Estimates, from a fitted model

# ML-estimated volume modulus [gigapascals]; ML-estimated linear thermal expansion coefficient [ppm/°C]; ML-estimated atomic volume [Å³ per atom]
BaSi$_{4}$GaN$_{7}$ = 181 4.6 11.62
Nb6Cr2Cu3 = 186 9.1 15.34
Zr$_{0.84}$Sc$_{0.16}$O$_{1.9009}$ = 184 8.1 11.58
B0.4C0.6N0.67 = 29.8 12.6 12.27
Sr2YCu2.7Ba0.3O6.85 = 113 14.0 13.02
Ga$_{0.94}$Al$_{0.06}$ = 61 19.5 18.87
RhB$_{2}$C = 261 7.3 8.67
Cd$_{0.9}$Ni$_{0.1}$O = 141 12.5 13.00
TiRbSi$_{2}$O$_{6}$ = 92 8.2 13.18
Be$_{4}$Ge$_{2}$O$_{9}$H$_{2}$ = 78 7.9 9.44
Ir$_{0.78}$Sn$_{0.22}$O$_{2}$ = 277 4.7 10.94
HgAl$_{2}$Te$_{4}$ = 33.0 8.8 31.3
Tb$_{0.7}$La$_{0.3}$ = 35.4 9.9 33.3
Mo$_{3}$Ga$_{2}$C (P4$_{1}$32, no. 213) = 217 9.2 13.59
W$_{3}$IrTl$_{6}$Ba$_{4}$O$_{18}$ = 46.1 15.6 17.65
Dy2Zr2O7 = 169 8.7 13.15